Estimated by a model fitted to DFT

1. zirconium dodecaboride (100)/yttrium dodecaboride (100): ML-r2SCAN+rVV10 work of separation 5.4 J/m²
2. Pd4Se(001)/Sr3SnO(110): ML-r2SCAN+rVV10 work of separation 2.28 J/m²
3. titanium(10-10)/InGaSb2(001) [zincblende (100)]: ML-r2SCAN+rVV10 (remark: this method failed a lab check: work of separation) work of separation 3.34 J/m²
4. holmium(0001)/hexagonal molybdenum ditelluride (0001): ML-r2SCAN+rVV10 (remark: this method failed a lab check: work of separation) work of separation 1.74 J/m²